Estimated by a model fitted to DFT

Compound	Symmetry	System	Functional	Remark	Result
HfO2	Pca21	Re migration by the interstitial mechanism, polar orthorhombic, charge +1	ML-estimated HSE06	-	migration enthalpy 2.81 eV
β-Ga2O3	C2/m	Zn at a site normally held by Ga immediately neighbouring Re at a site normally held by Ga	estimated HSE06	-	pair binding energy (Re_Ga(+1) + Zn_Ga(-1) → Re_Ga–Zn_Ga(0)) 0.51 eV
bulk 2H-MoS2	-	Sc interstitial [+1]	estimated r2SCAN	-	kinetic barrier to long-range diffusion 1.45 eV
zinc-blende ZnS	F-43m	Al_Zn-N_i complex	ML-estimated HSE06	-	stabilization energy of the pair in Al_Zn(+1) + N_i(-1) → Al_Zn–N_i(0) 1.04 eV
α-Al2O3	-	Sc replacing an Al atom beside C on the O site	ML-HSE06	-	fixed-charge binding energy for C_O(+2) + Sc_Al(0) → C_O–Sc_Al(+2) 0.51 eV
4H-SiC	-	complex of the Si vacancy and a Li_i interstitial	ML-HSE06	-	binding energy with the Fermi level at the valence band's top 1.35 eV
wurtzite BeO	-	substitutional Re on the Be site immediately neighbouring a single N interstitial	ML-HSE06	shallow levels aren't counted	transition level above valence band (-4/-6) 9.44 eV
monoclinic zirconia	-	interstitial vanadium diffusion, q = +2	ML-predicted r²SCAN	-	migration barrier 2.7 eV
rutile SnO2	P42/mnm	Ba on Sn's site next to interstitial Be	surrogate HSE06	-	stabilization energy of the pair in Ba_Sn(0) + Be_i(+2) → Ba_Sn–Be_i(+2) 0.78 eV
HfZrO4	Pc	substitutional zinc on the hafnium sublattice beside titanium in place of one zirconium atom, an ordered alloy	ML-predicted HSE06	shallow levels aren't counted	transition level above valence band (-3/-4) 5.45 eV
wurtzite GaN	-	single H interstitial and O at an interstitial site on neighbouring sites	ML-HSE06	-	E_B (neutral) 1.61 eV
zinc-blende SiGe	-	1NN complex of interstitial Si with an interstitial Li atom, an ordered alloy	ML-predicted HSE06	shallow levels aren't counted	energy of the +1/0 transition above the valence band top 0.95 eV
wurtzite AlN	P63mc	B_Al-P_Al complex	ML-HSE06	shallow levels aren't counted	transition level above valence band (+2/0) 3.73 eV
low quartz (SiO2)	-	Li at an interstitial site directly beside C at a site normally held by O	ML-predicted HSE06	-	binding energy of the complex formed via C_O(-2) + Li_i(+1) → C_O–Li_i(-1) 3.11 eV
zircon-type HfSiO4	-	complex of Nb on the Si sublattice and Sc occupying one Hf site at nearest-neighbour separation	ML-HSE06	shallow levels aren't counted	0/-1 ionization level above the VBM 4.97 eV
zinc-blende AlAs	-	complex of strontium in place of one aluminum atom and substitutional tellurium on the arsenic sublattice	ML-predicted HSE06	-	binding energy in the neutral charge state 2.17 eV
beta-Si3N4	P63/m	P atom occupying a Si site beside La in place of one Si atom	surrogate HSE06	-	charge-conserving binding energy for La_Si(-1) + P_Si(-3) → La_Si–P_Si(-4) -0.71 eV
Ge	Fd-3m	vacancy-mediated Se diffusion, diamond-cubic, on Ge's site, paired with a vacancy of Ge, charge -2	surrogate HSE06	-	migration barrier 1.39 eV
rutile GeO2	P42/mnm	Ga at a Ge site paired with a Cl interstitial	ML-HSE06	shallow levels aren't counted	ε(+1/0) above the valence band maximum 0.74 eV
Sc2O3	Ia-3	C_O with a neighbouring V_O in the 0 charge state, bixbyite	ML-predicted r2SCAN	-	diffusion barrier 2.02 eV
zinc-blende GaP	-	nearest-neighbour pair of one Al atom in place of a host Ga atom and the Br-on-P substitution	surrogate HSE06	-	complex binding energy for total charge +2 0.08 eV
LaAlO3	R-3c	interstitial W atom in the +6 charge state, rhombohedral	ML-estimated r2SCAN	-	activation energy for migration 3.41 eV
CaF2	Fm-3m	complex of W at a site normally held by Ca and substitutional Re on the Ca site at nearest-neighbour separation	ML-estimated HSE06	-	binding energy of the complex formed via Re_Ca(+1) + W_Ca(+1) → Re_Ca–W_Ca(+2) 0.45 eV
fluorite CeO2	-	Mn substituting for Ce with Sn at a site normally held by Ce as its nearest neighbour	estimated HSE06	-	complex binding energy, Mn_Ce(0) + Sn_Ce(0) → Mn_Ce–Sn_Ce(0) 0.22 eV